{"formula": "YB12 on Si(110), with segregated Bi", "xc": "ML-r²SCAN", "interface energy [J m⁻²]": 1.62}
{"formula": "Si (110)–BaSi₆ interface", "xc": "ML-r²SCAN", "interface energy [J m⁻²]": 0.45}
{"formula": "Ge (001)–YNi interface", "xc": "ML-r²SCAN", "interface energy [J m⁻²]": -1.17}
{"formula": "GaN (0001)–Ni₂Ge interface", "xc": "ML-r²SCAN", "interface energy [J m⁻²]": 1.69}